Rough figures, taken from calculations and perturbed at random

Task: estimate the approximate r²SCAN result for Bᵢ diffusion in zinc-blende gallium monoarsenide (#216) (singly positive).
Answer: migration barrier in all three dimensions 0.27 eV

Q: What does approximate HSE06 give for F migration by the interstitial mechanism in LiTaO3 (R3c) (rhombohedral, charge +1) (remark: The r2SCAN search in 80 sites also met a path whose top is at only about 2.2 eV; At the highest saddle the closed shell isn't the lowest electronic state)?
A: The migration barrier in all three dimensions is 3.12 eV.

Q: What does approximate r²SCAN give for Ca migration by the interstitial mechanism in BeO (P63mc) (wurtzite, charge +2) (remark: r2SCAN's barrier changed by +0.30 eV from the smaller supercell to the larger, so it may not be converged in the cell's size)?
A: The Em in the (0 0 1) plane is 2.07 eV.

Task: estimate the approximate r²SCAN result for Cuᵢ diffusion in zinc-blende gallium(III) antimonide (#216) (singly positive).
Answer: migration barrier in all three dimensions 0.09 eV

Task: estimate the approximate r²SCAN result for Sb migration by the interstitial mechanism in ZnTe (F-43m) (zinc-blende, charge +1).
Answer: migration barrier in all three dimensions 0.48 eV

Task: estimate the approximate r²SCAN result for vacancy-mediated arsenic diffusion on the silicon sublattice in fluorite-type cobalt disilicide (#225).
Answer: migration barrier in all three dimensions 2.24 eV

Task: estimate the approximate r²SCAN result for Au migration by the interstitial mechanism in BN (P63/mmc) (hexagonal, charge +1).
Answer: Em in the (0 0 1) plane 0.47 eV

Task: estimate the approximate r²SCAN result for Cᵢ diffusion in polar orthorhombic hafnium(IV) oxide (#29) (doubly negative).
Answer: migration energy barrier along the [0 0 1] direction 1.38 eV

Task: estimate the approximate HSE06 result for Sbᵢ diffusion in bixbyite scandium sesquioxide (#206) (singly positive).
Answer: migration barrier in all three dimensions 2.6 eV

Task: estimate the approximate r²SCAN result for vacancy-mediated nitrogen diffusion on the oxygen sublattice in garnet Y₃Al₅O₁₂ (#230) (singly negative) (remark: At the highest saddle the closed shell isn't the lowest electronic state).
Answer: migration energy barrier along the [1 1̄ 1̄] direction 2.96 eV

Task: estimate the approximate HSE06 result for Hfᵢ diffusion in fluorite-type calcium difluoride (#225) (doubly positive, unpaired electrons: 2).
Answer: migration barrier in all three dimensions 2.9 eV

Task: estimate the approximate r²SCAN result for Siᵢ diffusion in θ-aluminum(III) oxide (#12) (net charge 0).
Answer: migration energy barrier along the [0 1 0] direction 0.28 eV

Q: What does approximate r²SCAN give for Zn migration by the vacancy mechanism in Ru (P63/mmc) (hcp, on Ru's site, paired with a vacancy of Ru)?
A: The migration barrier in all three dimensions is 2.02 eV.

Task: estimate the approximate HSE06 result for Niᵢ diffusion in zircon-type hafnium(IV) silicate (#141) (doubly positive, unpaired electrons: 2).
Answer: migration energy barrier along the [0 0 1] direction 1 eV

Q: What does approximate HSE06 give for Sbᵢ diffusion in wurtzite aluminium nitride (#186) (singly negative) (remark: r2SCAN's barrier changed by +0.52 eV from the smaller supercell to the larger, so it may not be converged in the cell's size)?
A: The Em in the (0 0 1) plane is 2.49 eV.

Task: estimate the approximate HSE06 result for Hᵢ diffusion in rutile tin(IV) oxide (#136) (singly positive).
Answer: migration energy barrier along the [0 0 1] direction 0.77 eV

Task: estimate the approximate r²SCAN result for vacancy-mediated platinum diffusion on the nickel sublattice in orthorhombic nickel monosilicide (#62).
Answer: migration energy barrier along the [0 1 0] direction 2.18 eV

Task: estimate the approximate HSE06 result for Taᵢ diffusion in 3C-carborundum (#216) (singly positive) (remark: r2SCAN's barrier changed by -0.30 eV from the smaller supercell to the larger, so it may not be converged in the cell's size; In r2SCAN, at the lowest form, the triplet lies only +0.33 eV from the closed shell before it relaxes, and it has a path only in the smaller cell).
Answer: migration barrier in all three dimensions 1.17 eV